Machine-learning estimates, not calculations

Crystal, Case, Method, "Complex binding energy, Ga_Si(-1) + N_i(+1) → Ga_Si–N_i(0) [eV]"
Si-I, Ga_Si-N_i complex, ML-predicted HSE06, 0.93